None of the values below was calculated or measured; each is a machine-learned estimate of what the named method would yield. Some random noise has been added.

The interfacial work of separation (both surfaces relaxed, impurity retained by the one that binds it more strongly) obtained with estimated r2SCAN+rVV10 for the Au(001)/TaB(101) junction incorporating S at an areal density of 6.4 nm^-2 (remark: this method has passed no lab check, and failed one on pairs that react) is 0.8 J/m².
Using estimated r2SCAN+rVV10, we find that the relaxed work of separation (cost per unit area of detaching the film, with the impurity on the more favourable face) for ZnF₂(110) coated with Au(001), with 3.9 Mg atoms per square nanometre at the boundary (remark: this method failed a lab check: a work of adhesion's change between two substrates) is 1.1 J/m².
The estimated r²SCAN value of the interfacial work of separation for Sb(0001) on ZrO2-terminated BaZrO₃(001) with 0.38 ML of O between them (remark: not checked against measurements) is 0.29 J/m².
The impurity-modified work of separation that estimated r²SCAN assigns to TiN(001) covered first with S at 7.8 atoms per nm² and then with Pd(111) (remark: not checked against measurements) is 0.8 J/m².
Q: What is the estimated r²SCAN interfacial work of separation for Ag(001) bonded to TaSi₂(112̄1) with O impurities at 3.5e14 cm⁻² in between (remark: not checked against measurements)? A: about 1.1 J/m².
